Approximate values from a learned model for possibly hypothetical materials

solid solution of indium in nickel at a temperature of 900 K by ML-r²SCAN -> Gibbs energy of GB segregation -0.72 eV
Cd in Ni at 400 K by ML-r²SCAN -> Gibbs energy of GB segregation -0.75 eV
solid solution of rhenium in molybdenum at a temperature of 400 K by ML-r²SCAN -> Gibbs energy of GB segregation -0.37 eV
solid solution of beryllium in molybdenum at a temperature of 600 K by ML-r²SCAN -> Gibbs energy of GB segregation -1.36 eV